Calculated results with some random noise added

{"formula": "monoclinic hafnium dioxide", "sg": "P21/c, #14", "case": "C_O-Ta_Hf", "xc": "approximate hybrid DFT (HSE06)", "transition level above valence band (+2/-1) [eV]": 2.58}